{"compound": "film of crystalline Mo3Rh on Al2O3", "method": "ML-r2SCAN meta-GGA", "remark": "a learned potential made the glass; this method failed a lab check", "effective workfunction Φ_eff [eV]": 4.38}
{"compound": "Cu4Zn8Nb6Ta3Mg3", "space_group": "I4/mmm", "method": "ML-r2SCAN meta-GGA", "rigidity modulus [GPa]": 55}
{"compound": "cubic YZn(110) on a cubic HfO2(110) substrate", "method": "ML-r2SCAN+rVV10", "remark": "this method failed a lab check", "ideal work of separation (W_sep) [J m-2]": 2.13}
{"compound": "Zr5Al2N3", "space_group": "R-3m", "system": "neutral missing N atom, N-rich growth conditions", "method": "ML-r2SCAN meta-GGA", "formation enthalpy [eV]": 3.98}
{"compound": "LaSi2In", "space_group": "Fm-3m", "method": "ML-r2SCAN meta-GGA", "plasma frequency ωp [eV]": 5.38}
{"compound": "PtS2", "space_group": "I-42d", "system": "S antisite on the Pt site", "method": "ML-HSE06 hybrid DFT", "remark": "further charges may be stable", "ε(0/-1) − Ev [eV]": 1.63}
{"compound": "TaGaSr2O6", "space_group": "I4/m", "system": "Ho dopant on a Sr site", "method": "ML-HSE06 hybrid DFT", "remark": "further charges may be stable; 4f levels left out", "ε(+1/0) − Ev [eV]": 4.89}
{"compound": "VSe3 (2L)", "method": "ML-r2SCAN+rVV10", "remark": "this method failed a lab check", "work of adhesion (Wad) [J m-2]": 0.369}
{"compound": "Bi8Li4Sr21Ba3P4", "space_group": "P2", "method": "ML-r2SCAN+rVV10", "rigidity modulus [GPa]": 17.8}
{"compound": "amorphous Al42Sb36Te22 (at.%)", "method": "ML-r2SCAN with HSE06's shift", "remark": "a learned potential made the glass; this method failed a lab check", "estimated Eg (Tauc) [eV]": 1.08}
{"compound": "amorphous (ZnO)0.87(Ta2O5)0.13", "method": "ML-r2SCAN meta-GGA", "remark": "a learned potential made the glass", "dielectric constant κ (static)": 15.7}
{"compound": "TcFrF8", "space_group": "P4/nmm", "method": "ML-r2SCAN meta-GGA", "average electron effective mass [mₑ]": 12.8}
{"compound": "amorphous Si0.59Zr0.31Bi0.1O1.517N0.289", "method": "ML-r2SCAN meta-GGA", "remark": "a learned potential made the glass", "dielectric constant κ (static)": 10.5}
{"compound": "orthorhombic Te2SO7(010) on top of monoclinic As2S3(010)", "method": "ML-r2SCAN+rVV10 with HSE06 band edges", "ΔEv (Te2SO7 relative to As2S3) [eV]": -3.16}
{"compound": "CrSbS4O12", "space_group": "P21/c", "method": "ML-r2SCAN+U", "average electron effective mass [mₑ]": 10.5}
{"compound": "hexagonal V2AlC(0001) on a rhombohedral SnSb2Te4(0001) substrate", "method": "ML-r2SCAN+rVV10", "remark": "this method failed a lab check", "ideal work of separation (W_sep) [J m-2]": 2.27}
{"compound": "UCs4O5", "space_group": "I4/m", "method": "ML-r2SCAN meta-GGA", "εs": 11.9}
{"compound": "Ga5Mo", "space_group": "I4/m", "method": "ML-r2SCAN meta-GGA", "ΔEf [eV atom⁻¹]": -0.06}
{"compound": "Co3Ta2Sc5Ge5(001)", "space_group": "P4/nmm", "method": "ML-r2SCAN+rVV10", "E_vac − EF [eV]": 3.09}
{"compound": "H5C18N4O2F17", "space_group": "P21/c", "method": "ML-r2SCAN+rVV10", "estimated bandgap energy [eV]": 3.06}
{"compound": "AuIn2(111)/HfSe2 monolayer", "method": "ML-r2SCAN+rVV10 with HSE06 band edges", "remark": "this method failed a lab check", "n-SBH [eV]": 0.21}
{"compound": "Ga2GeS", "space_group": "I-42d", "system": "(101) surface, from the bulk band edges", "method": "ML-r2SCAN meta-GGA", "valence band maximum below the vacuum level [eV]": 5.02}
{"compound": "TiN(001) bonded to SrHfO3(001)", "method": "ML-r2SCAN+rVV10 with HSE06 band edges", "n-SBH [eV]": 1.29}
{"compound": "CrYbO3 orthochromite(010)", "system": "from the bulk band edges", "method": "ML-r2SCAN meta-GGA", "valence band maximum below the vacuum level [eV]": 4.67}
{"compound": "monolayer h-BN on NbSe2", "method": "ML-r2SCAN+rVV10", "unrelaxed interfacial cleavage energy [J m-2]": 0.27}
{"compound": "Sn3Mg4Ba", "space_group": "P4/mmm", "method": "ML-r2SCAN meta-GGA", "plasma frequency ωp [eV]": 1.32}
{"compound": "TiTe2/SnSe monolayer", "method": "ML-r2SCAN+rVV10", "unrelaxed interfacial cleavage energy [J m-2]": 0.36}
{"compound": "Be3CaO4", "space_group": "P-62c", "system": "neutral missing O atom, O-rich growth conditions", "method": "ML-r2SCAN meta-GGA", "formation enthalpy [eV]": 7.20}
{"compound": "LiAl3P2S2", "space_group": "Cm", "method": "ML-r2SCAN meta-GGA", "clamped-ion dielectric permittivity ε(∞)": 5.49}
{"compound": "Al4As3", "space_group": "I-43d", "system": "neutral missing Al atom, Al-rich growth conditions", "method": "ML-r2SCAN+rVV10", "formation enthalpy [eV]": -0.63}
{"compound": "NaHf3O(010)", "space_group": "Cmcm", "method": "ML-RPBE", "N adsorption energy (RPBE) [eV]": -2.25}
{"compound": "Pm-3m ScPt3(110) on Cmc21 BaZnF4(010)", "method": "ML-r2SCAN+rVV10 with HSE06 band edges", "remark": "this method failed a lab check", "n-SBH [eV]": 1.15}